Surrogate-model predictions

Within ML-predicted r2SCAN+rVV10, a film of Cu(100) on Zr3O(10-11) is found to have a work of separation of 3.3 J/m².
a film of Pd7Se4(010) on AlB2-type YSi2(10-10) was studied in ML-predicted r2SCAN+rVV10, where its work of separation equals 2.7 J/m².
a film of SrMg(111) on ScSb(100) was studied in ML-predicted r2SCAN+rVV10, where its work of separation equals 1.2 J/m².
P-6m2 GaSe(0001) on P63mc ZnS(0001)A was studied in ML-predicted r2SCAN+rVV10, where its work of separation equals 0.1 J/m².
a film of SnTe(100) on KBr(100) was studied in ML-predicted r2SCAN+rVV10, where its work of separation equals 0.3 J/m².
Within ML-predicted r2SCAN+rVV10, a film of Ag(111) on Pm(0001) is found to have a work of separation of 2.3 J/m².
a film of MoB2(01-12) on GeSe(100) was studied in ML-predicted r2SCAN+rVV10 (remark: this method failed a lab check: work of separation), where its work of separation equals 1.6 J/m².
Fd-3m LiGa(110) on Pbcn Rh2O3(010) was studied in ML-predicted r2SCAN+rVV10 (remark: this method failed a lab check: work of separation), where its work of separation equals 2.7 J/m².
a film of Hf(0001) on Pt(100) was studied in ML-predicted r2SCAN+rVV10, where its work of separation equals 6.9 J/m².
Within ML-predicted r2SCAN+rVV10, a film of NaHoS2(0001) on CrGeTe3(0001) is found to have a work of separation of 0.3 J/m².
Within ML-predicted r2SCAN+rVV10, a film of NiSb2(110) on BaSrTi2O6(100) [perovskite (110)] (remark: this method failed a lab check: work of separation) is found to have a work of separation of 0.8 J/m².
a film of NdCd(110) on CsAu(110) was studied in ML-predicted r2SCAN+rVV10 (remark: this method failed a lab check: work of separation), where its work of separation equals 1 J/m².
a film of Pt2Ge3(100) on TiS2(0001) was studied in ML-predicted r2SCAN+rVV10 (remark: this method failed a lab check: work of separation), where its work of separation equals 1.5 J/m².
Within ML-predicted r2SCAN+rVV10, a film of LiO(10-12) on AlP(110) is found to have a work of separation of 2.7 J/m².
Within ML-predicted r2SCAN+rVV10, P63/mmc Zr2InN(0001) on P4/mmm CuAu(101) is found to have a work of separation of 3.8 J/m².
Within ML-predicted r2SCAN+rVV10, I4/mcm Hf2Si(001) on Fm-3m SnTe(110) (remark: this method failed a lab check: work of separation) is found to have a work of separation of 2.3 J/m².